Machine-learning estimates, not calculations

estimated r2SCAN+rVV10 gives orthorhombic NbB(001) on a cubic FeRh(100) substrate a work of separation of 5.28 J/m².